crystal; theory; remark; electron barrier [eV]
Pm-3m NdCd(110) on Fm-3m CaO(100); ML-r²SCAN+rVV10 with HSE06 band edges; "this method failed a lab check; 4f levels left out"; 1.19
AlAsO₄(011̄2) with a TiAl(101) overlayer, coincidence cell 3; ML-r²SCAN+rVV10 with HSE06 band edges; this method failed a lab check; 1.11
Fm-3m LaSe(100) on P-4m2 InGaAs2(100) [zincblende (110)]; ML-r²SCAN+rVV10 with HSE06 band edges; this method failed a lab check; 0.07
AlInAs₂(100) [zincblende (110)] with a NiSb(0001) overlayer; ML-r²SCAN+rVV10 with HSE06 band edges; this method failed a lab check; 0.72
Cmcm YSi(010) on Pnma SrCaGe(100); ML-r²SCAN+rVV10 with HSE06 band edges; this method failed a lab check; 0.22
Sb₂Te₂Se(0001) with a PtAl(100) overlayer; ML-r²SCAN+rVV10 with HSE06 band edges; this method failed a lab check; -0.23
AgGaSe₂(101) with a Sn(101) overlayer; ML-r²SCAN+rVV10 with HSE06 band edges; this method failed a lab check; 0.40
GdInO₃(101̄0) with a NbAu₂(101̄1) overlayer; ML-r²SCAN+rVV10 with HSE06 band edges; "this method failed a lab check; 4f levels left out"; 0.44